Estimates, from a fitted model

For each compound: ML-estimated volume per atom [Å^3]; ML-estimated total thermal conductivity [W/mK]; ML-estimated bulk modulus B [gigapascals]; ML-estimated CTE [10⁻⁶/K]
SrAg2Ga2: 21.9 36 59 18.7
NaC6OF5: 12.34 1.7 14.6 30.7
CaZnO2: 12.37 4.7 115 12.7
KLi0.25Na0.75SnF6: 15.17 1.7 27.3 24.9
Rb3NaW2O8: 18.54 1.2 31.0 30.0
Pd1.92Pt0.08Mo3Li: 14.84 26 192 10.6
KBeSb3O9: 13.68 3.3 91 8.3
Na7NiN4: 15.96 3.6 43.6 27.0
La2PTiO6: 13.07 2.4 123 9.8
Si3Ag3Cu2P6: 17.45 1.2 86 10.7
Ni3SeS2O11: 11.21 3.8 84 12.4
Li3SnAu3Se3O5: 16.05 1.4 47.6 17.6
Na4WSe3O14: 14.15 1.5 33.0 25.6
Pr2Co2Cd: 22.0 6.1 62 12.8
Pb2CaCoV2F14: 13.47 1.2 56 15.8
Ta2CN: 10.71 49 356 7.2
Ba3GeBr2: 39.3 0.80 25.3 21.5
Na3VF5.1H0.9 (No. 14): 12.11 1.8 46.2 26.9
Cs2TeS3 (P321): 36.2 0.57 12.7 31.5
Y4NiB14: 10.54 21 173 7.6
Sr2CN2: 18.43 3.3 59 14.3
Na6Zn4In: 25.1 29 21.5 38.9
SmCo2Si2: 15.21 33 130 10.5
Cs4Ba4TaS4Cl2F6: 27.4 0.77 32.0 23.6